Output of a DFT surrogate for known or invented materials (not first-principles results).

Formula  Symmetry  Method  Result
Sr9Mg4Sb9  Pbam, orthorhombic  ML-DFT-r2SCAN  plasma frequency 0.7 eV
Mg2IrIn  F-43m, cubic  ML-DFT-r2SCAN  plasma frequency 6.5 eV
LaAgZn2Al2  P-3m1, trigonal  ML-DFT-r2SCAN  plasma frequency 4.5 eV
WPd3Pt12  P4/mmm  ML-DFT-r2SCAN  plasma frequency 4.3 eV
Sr3Ca2Mg4  P-3m1  ML-DFT-r2SCAN  plasma frequency 3.6 eV
Ca5ZnGe3  P63/mcm, hexagonal  ML-DFT-r2SCAN  plasma frequency 1.8 eV
CaZn2FeSi  Imm2, orthorhombic  ML-DFT-r2SCAN  plasma frequency 2.7 eV
Sc10Sb5As3P2  Fm-3m, cubic  ML-DFT-r2SCAN  plasma frequency 2.4 eV
Sr5Ga9  R-3m, rhombohedral  ML-DFT-r2SCAN  plasma frequency 2.9 eV
LaSc2MgCu4  Cmcm, orthorhombic  ML-DFT-r2SCAN  plasma frequency 3.1 eV
PdCoIn2  Cmcm, orthorhombic  ML-DFT-r2SCAN  plasma frequency 4.0 eV
SrCa2AlPt  P4/mmm, tetragonal  ML-DFT-r2SCAN  plasma frequency 3.2 eV
ScZnIn5  P4/mmm, tetragonal  ML-DFT-r2SCAN  plasma frequency 5.9 eV
SrAlGa2Rh  Imm2, orthorhombic  ML-DFT-r2SCAN  plasma frequency 4.8 eV
In4Bi3Te6S6  I4/m, tetragonal  ML-DFT-r2SCAN  plasma frequency 1.8 eV
RhGe2  Pnnm  ML-DFT-r2SCAN  plasma frequency 4.4 eV
Ti5SnGa2  I4/mcm, tetragonal  ML-DFT-r2SCAN  plasma frequency 2.0 eV
Zr5Zn6Ag4Rh25  Ama2, orthorhombic  ML-DFT-r2SCAN  plasma frequency 2.8 eV
Cu10BAu4C  I4/mmm  ML-DFT-r2SCAN  plasma frequency 4.8 eV
MnGa2Zr5  Pbam  ML-DFT-r2SCAN  plasma frequency 2.3 eV
EuIn3  Pm-3m, cubic  ML-DFT-r2SCAN  plasma frequency 4.6 eV
HfTi3Zn4Cu  P2/m, monoclinic  ML-DFT-r2SCAN  plasma frequency 2.5 eV
Y4HfN5  P21/c, monoclinic  ML-DFT-r2SCAN  plasma energy in r2SCAN 4.0 eV
HfTiSe  P42/m, tetragonal  ML-DFT-r2SCAN  plasma frequency 2.1 eV
Si5P5Pd6  I4/mmm  ML-DFT-r2SCAN  plasma frequency 3.0 eV
TbRhOs2  Ama2  ML-DFT-r2SCAN  plasma frequency 3.2 eV
La5Y6Te3H4Pd4  C2/m  ML-r²SCAN+rVV10  plasma frequency 1.9 eV
ZrNbBi  I4/mmm, tetragonal  ML-DFT-r2SCAN  plasma frequency 3.4 eV
Y2Sn8Ga  Immm  ML-DFT-r2SCAN  plasma frequency 4.7 eV
Hf2Al12Si7  P-3  ML-DFT-r2SCAN  plasma frequency 4.0 eV
Ag4SnP10  P3, trigonal  ML-DFT-r2SCAN  plasma frequency 0.9 eV
Hf21Ga7Hg14C15  R-3m, rhombohedral  ML-DFT-r2SCAN  plasma frequency 3.1 eV